# Values estimated by a neural network for real and hypothetical materials (not calculations)

Calculations on amorphous tantalum silicon hafnium oxynitride (Ta<sub>0.4</sub>Si<sub>0.31</sub>Hf<sub>0.29</sub>O<sub>0.88</sub>N<sub>0.88</sub>) with ML-r2SCAN (remark: a learned potential made the glass) yield a static dielectric constant ε<sub>0</sub> of 18.1.
With ML-r2SCAN, we obtain for amorphous silicon barium zirconium oxynitride (Si<sub>0.53</sub>Ba<sub>0.33</sub>Zr<sub>0.14</sub>O<sub>0.668</sub>N<sub>0.668</sub>) (remark: a learned potential made the glass) a static dielectric constant ε<sub>0</sub> of 13.0.
Calculations on amorphous Nb82Si14N4 oxide with ML-r2SCAN (remark: a learned potential made the glass) yield a static dielectric constant ε<sub>0</sub> of 19.1.
With ML-r2SCAN, we obtain for amorphous Mg69Ge19Co12 oxide (remark: a learned potential made the glass) a static dielectric constant ε<sub>0</sub> of 10.4.
Calculations on amorphous La57Zn43 oxide with ML-r2SCAN (remark: a learned potential made the glass) yield a static dielectric constant ε<sub>0</sub> of 21.5.
Calculations on amorphous Si75Lu19Ca6 oxynitride with 51% N with ML-r2SCAN (remark: a learned potential made the glass) yield a static dielectric constant ε<sub>0</sub> of 9.2.
With ML-r2SCAN, we obtain for amorphous Ge18Si18S44Te20 (remark: a learned potential made the glass) a static dielectric constant ε<sub>0</sub> of 8.9.
Calculations on amorphous Hf53Si26Co21 oxide with ML-r2SCAN (remark: a learned potential made the glass) yield a static dielectric constant ε<sub>0</sub> of 12.9.
Calculations on amorphous P64Si36 with ML-r2SCAN (remark: a learned potential made the glass) yield a static dielectric constant ε<sub>0</sub> of 11.4.
With ML-r2SCAN, we obtain for amorphous Si<sub>0.44</sub>Zn<sub>0.28</sub>Sn<sub>0.28</sub>O<sub>1.72</sub> (remark: a learned potential made the glass) a static dielectric constant ε<sub>0</sub> of 8.7.
Calculations on amorphous Si61Al39 oxynitride with 64% N with ML-r2SCAN (remark: a learned potential made the glass) yield a static dielectric constant ε<sub>0</sub> of 8.5.
With ML-r2SCAN, we obtain for amorphous GaBiAlO<sub>x</sub> (Ga:Bi:Al = 74:23:3) (remark: a learned potential made the glass) a static dielectric constant ε<sub>0</sub> of 14.5.